ML-r²SCAN predicts that a dilute Zn solute in Nb [Im-3m] has a solution energy E_sol (elemental solute reference) of -0.06 eV.

ML-r2SCAN with HSE06 band edges predicts that the IrSn/Ge(110) metal-semiconductor junction (remark: this method failed a lab check) has a ΦBn of 0.66 eV.